Surrogate-model predictions

Compound	Case	Functional	Pair binding energy ((C<sub>Al</sub>-Li<sub>Al</sub>)[2-] formed from C<sub>Al</sub>[0] + Li<sub>Al</sub>[2-], positive means attraction) [eV]
sapphire (Al<sub>2</sub>O<sub>3</sub>)	pair made of substitutional C on the Al site and substitutional Li on the Al site	surrogate HSE06	0.59